Surrogate-model predictions

surrogate r²SCAN+rVV10 gives P-3m1 CaZn2P2(10-11) on Cmce KO(110) a W_sep of 0.8 J/m².
surrogate r²SCAN+rVV10 predicts that Cd(0001) on rock salt-type HfN(110) (remark: this method has passed no lab check, and failed one on pairs that react) has a W_sep of 2.12 J/m².